Learned estimates of DFT results:

Sc2Si4Pb7O25 (I41/a) by ML-DD-r²SCANH → estimated band-gap energy 2.67 eV
amorphous Sb60Al31Mg9 oxide by ML-r²SCAN (remark: a learned potential made the glass) → estimated bandgap energy with band tails included 2.72 eV
P63/mmc Ti(10-11) on Fm-3m Li3Sb(111), fit 2 by ML-r²SCAN+rVV10 with HSE06 band edges (remark: this method failed a lab check) → ΦBn 0.17 eV
SrHfO3/KxAg1−xTaO3 (x = 0.5) heterojunction (substrate: SrTiO3(001)) by an ML model of a dielectric-dependent hybrid+SOC (remark: this method failed a lab check) → valence band discontinuity ΔEv (positive if higher in SrHfO3) -0.58 eV
Mg2GeTe4 (#82), (103) surface plane by ML-r²SCAN → specific surface energy 0.39 J/m²
glassy 69HfO2–31TiO2 (mol%) by ML-r²SCAN (remark: a learned potential made the glass) → static dielectric constant 21.8
glassy Si0.55Sr0.3La0.15O1.202N0.282 by ML-HSE (remark: a learned potential made the glass) → estimated bandgap energy with band tails included 4.42 eV
CdAl2F9 (P-1) by ML-HSEsol → formation energy per atom -3.07 eV atom⁻¹